Surrogate-model predictions

[estimated DFT-HSE06] β-Si₃N₄ (P6₃/m), O at an interstitial site complexed with Fe at an interstitial site: pairing energy (isolated defects minus complex) for Fermi level at the conduction band minimum = -0.18 eV
[ML-estimated DFT-HSE06] zinc blende InP, N at an interstitial site complexed with Cl at an interstitial site: pairing energy (isolated defects minus complex) for (Clᵢ–Nᵢ)⁺¹ from Clᵢ⁺¹ + Nᵢ⁰ = 0.74 eV
[estimated DFT-HSE06] cubic Sc₂O₃, Zr replacing Sc complexed with Y replacing Sc: pairing energy (isolated defects minus complex) for (Y_Sc–Zr_Sc)⁺¹ from Y_Sc⁰ + Zr_Sc⁺¹ = 0.06 eV
[surrogate DFT-HSE06] α-Al₂O₃ (R-3c), Cl replacing O complexed with As replacing Al (remark: shallow levels aren't counted): transition level ε(+2/+1) measured from the VBM = 3.31 eV
[estimated DFT-HSE06] baddeleyite-type HfO₂, Br replacing O complexed with B replacing Hf (remark: shallow levels aren't counted): transition level ε(+4/+2) measured from the VBM = 0.65 eV
[estimated DFT-HSE06] 3C-SiC (F-43m), W replacing Si complexed with Ga replacing C: pairing energy (isolated defects minus complex) for Fermi level at the valence band maximum = 0.32 eV
[ML-predicted DFT-HSE06] zincite (ZnO), Mn replacing Zn complexed with As replacing Zn: pairing energy (isolated defects minus complex) for (As_Zn–Mn_Zn)⁺² from As_Zn⁺² + Mn_Zn⁰ = 0.34 eV
[ML-estimated DFT-HSE06] low quartz (SiO₂), O self-interstitial complexed with B replacing Si (remark: shallow levels aren't counted): transition level ε(0/−1) measured from the VBM = 3.25 eV
[ML-DFT-r2SCAN] fluorite-type NiSi₂, vacancy-assisted diffusion of substitutional K on Ni sites: migration barrier = 3.5 eV
[surrogate DFT-HSE06] zinc-blende SiGe (F-43m), Hf on Ge's site next to interstitial vanadium (V, which isn't a vacancy), an ordered alloy (remark: shallow levels aren't counted): transition level ε(+2/+1) measured down from the CBM = 0.84 eV
[ML-DFT-HSE06] bixbyite In₂O₃, diffusion of interstitial Fe, singly positive: migration barrier = 0.71 eV
[ML-predicted DFT-HSE06] wurtzite GaN, Lu replacing Ga complexed with Li replacing Ga (remark: shallow levels aren't counted): transition level ε(−1/−2) measured from the VBM = 1.24 eV
[estimated DFT-HSE06] diamond-cubic Ge, diffusion of interstitial Si, doubly positive: migration barrier = 1.09 eV
[estimated DFT-HSE06] h-BN (P63/mmc), P on N's site next to Zr on B's site (remark: shallow levels aren't counted): transition level ε(0/−1) measured down from the CBM = 1.98 eV
[ML-predicted DFT-r2SCAN] rock salt TiN, vacancy-assisted diffusion of substitutional Pd on N sites: migration barrier = 3.47 eV
[ML-DFT-HSE06] monoclinic ZrO₂, Lu replacing Zr complexed with In replacing Zr: pairing energy (isolated defects minus complex) for (In_Zr–Lu_Zr)⁻² from In_Zr⁻¹ + Lu_Zr⁻¹ = -0.13 eV
[estimated DFT-HSE06] 2H-AlN, Cl at an interstitial site complexed with Li replacing Al (remark: shallow levels aren't counted): transition level ε(+1/0) measured from the VBM = 0.77 eV
[ML-DFT-HSE06] 2H-WS₂ (P6₃/mmc), Hf replacing W complexed with As replacing S: pairing energy (isolated defects minus complex) for neutral defects = 0.34 eV
[ML-DFT-HSE06] B1 MgO, Ge replacing Mg complexed with C replacing Mg: pairing energy (isolated defects minus complex) for (C_Mg–Ge_Mg)⁺² from C_Mg⁰ + Ge_Mg⁺² = 1.84 eV
[ML-DFT-r2SCAN] zinc blende ZnTe, diffusion of interstitial He, net charge 0: migration barrier = 0.71 eV
[ML-estimated DFT-HSE06] rutile SnO2 (P42/mnm), In on Sn's site next to Y on Sn's site: pairing energy (isolated defects minus complex) for Fermi level at the conduction band minimum = -0.38 eV
[ML-predicted DFT-r2SCAN] fcc Pt, vacancy-assisted diffusion of substitutional Lu on Pt sites: migration barrier = 1.59 eV
[estimated DFT-HSE06] molybdenite (MoS₂) (P6₃/mmc), Si replacing Mo complexed with C replacing S: pairing energy (isolated defects minus complex) for (C_S–Si_Mo)⁻¹ from C_S⁰ + Si_Mo⁻¹ = 0.81 eV
[ML-DFT-HSE06] c-Si, substitutional Nb complexed with substitutional Mg: pairing energy (isolated defects minus complex) for (Mg_Si–Nb_Si)⁻¹ from Mg_Si⁻² + Nb_Si⁺¹ = 1.47 eV